Estimated by a model fitted to DFT

estimated HSE06 run on corundum (Al2O3), Si on Al's site next to Sn on Al's site (remark: shallow levels aren't counted) finished: ε(+2/0) above the valence band maximum = 5.28 eV
ML-estimated HSE06 run on monoclinic HfO2, C_O substitutional defect as a nearest neighbour of a single Re atom replacing Hf (remark: shallow levels aren't counted) finished: transition level for +8/+6 relative to the VBM = 1.4 eV
ML-HSE06 run on wurtzite BeO, Ge_Be-Ta_Be pair (remark: shallow levels aren't counted) finished: E(+3/+1) − E_VBM = 4.15 eV
ML-predicted HSE06 run on 3C-SiC, Cu_i-Na_i complex (remark: shallow levels aren't counted) finished: transition level above valence band (+2/0) = 1.67 eV
ML-estimated HSE06 run on monoclinic ZrO2 (P21/c), Sr on the Zr sublattice with In on the Zr sublattice as its nearest neighbour (remark: shallow levels aren't counted) finished: -1/-3 thermodynamic level (from VBM) = 1.75 eV
surrogate HSE06 run on bixbyite In2O3, vacancy left by a missing O atom adjacent to Fe on the In sublattice (remark: shallow levels aren't counted) finished: ε(+2/+1) referenced to the valence band edge = 1.33 eV
ML-estimated HSE06 run on β-Si3N4, first-neighbour pair formed by a vacancy on the N sublattice and the Be-on-Si substitution (remark: shallow levels aren't counted) finished: transition level above valence band (-1/-2) = 4.85 eV
estimated HSE06 run on α-quartz SiO2, complex of As in place of one O atom and Y on the Si site (remark: shallow levels aren't counted) finished: E(+1/0) − E_VBM = 2.88 eV